{"formula": "Sc2O3 (100) on SrO2 (001)", "xc": "ML-r2SCAN+rVV10", "remark": "this method failed a lab check", "interface separation energy [J m⁻²]": 1.1}